Surrogate-model predictions

Calculations on interstitial Cu neighboring interstitial vanadium in ferroelectric orthorhombic hafnium oxide with surrogate DFT-HSE06 yield a binding energy (positive if they attract) (Cu_i(-1) + vanadium_i(-3) → Cu_i–vanadium_i(-4)) of 0.46 eV.